Estimates for ideal, clean interfaces

crystal & functional & remark & W$_{sep}$ [J m⁻²] \\
\hline
Pm(0001) grown on TaNi$_2$(110) & ML-estimated r2SCAN+rVV10 & - & 3.4 \\
Fd-3m CoCr2O4(100) on Fd-3m Co3O4(100) & ML-estimated r2SCAN+rVV10 & - & 3.91 \\
Ag$_2$BaSnS$_4$(010) grown on GaP(111)A & ML-estimated r2SCAN+rVV10 & - & 1.04 \\
ScRh$_3$(111) grown on VN(100) & ML-estimated r2SCAN+rVV10 & - & 2.66 \\
Nb$_3$Sn(111) grown on MgCl$_2$(0001) & ML-estimated r2SCAN+rVV10 & this method failed a lab check: work of separation & 0.35 \\
Nb(110) grown on Li(111) & ML-estimated r2SCAN+rVV10 & - & 1.79 \\
Nb$_5$Te$_4$(110) grown on LaMg$_3$(100) & ML-estimated r2SCAN+rVV10 & - & 1.3 \\
PtIn$_2$(110) grown on NiAl(110) & ML-estimated r2SCAN+rVV10 & - & 2.28 \\